These calculated values have been blurred a little, so none is exact

## 4H-SiC, Cl at a C site next to a F interstitial
approximate HSE06 results
energy lowering upon pairing, Cl_C(+1) + F_i(-1) → Cl_C–F_i(0): 1.63 eV

## CuAu-type InGaAs2, Be at a site normally held by Ga adjacent to the Sn_In substitutional defect, an ordered alloy
approximate HSE06 results
remark: Be_Ga–Sn_In(0) can rearrange into a lower defect
binding energy of the pair in charge state 0: 0.36 eV

## cubic BN, substitutional oxygen on the nitrogen sublattice beside a Be_B substitution
approximate HSE06 results
neutral binding energy: 6.89 eV

## zinc-blende InP, N on P's site next to Si on In's site
approximate HSE06 results
neutral complex dissociation energy: 0.06 eV